Neural-network predictions for materials that may not exist (not calculations)

Formula	Space group	Case	Functional	Remark	Result
Ga4Cu2Mg3	C2/m, #12	-	ML-r²SCAN	-	bulk modulus B_0 71 GPa
PdBa4	I4/mmm, #139	(001) surface	ML-r2SCAN+rVV10	-	electron work function 2.49 eV
cubic BaSnO3 (100) on a rhombohedral Ca2AsI (0001) substrate	-	-	ML-r2SCAN+rVV10	this method failed a lab check	ideal work of separation (W_sep) 0.30 J m⁻²
LaPr2Si2	P4/mbm, #127	(100) surface	ML-r²SCAN	-	electron work function 2.91 eV
GaZn3Li4	P-4m2, #115	(100) surface	ML-r2SCAN+rVV10	-	electron work function 3.61 eV
InAgSe2	R-3m, #166	-	ML-r²SCAN	-	α_V/3 at 300 K 23.2 ppm/°C
MnMgTe4	P2_1/c, #14	-	ML-r²SCAN	-	r2SCAN electronic dielectric constant 12.0
amorphous Ta69P12Bi11Si8 oxide	-	-	ML-r2SCAN+rVV10	a learned potential made the glass	energy of formation ΔE_f -2.82 eV per atom
SnNaKF6	Pna2_1, #33	-	ML-HSE06	-	estimated band gap E_g 7.78 eV
Sc5Si3 on O-terminated diamond(001)	-	-	ML-r2SCAN with HSE06 band edges	this method failed a lab check	φ_Bn 3.24 eV
PdIn on ZnSe(110)	-	-	ML-r²SCAN	-	specific interfacial energy 0.90 J m⁻²
Mg23La6P	Fm-3m, #225	-	ML-r²SCAN	without LO-TO splitting	top zone-centre optical mode 295 cm^-1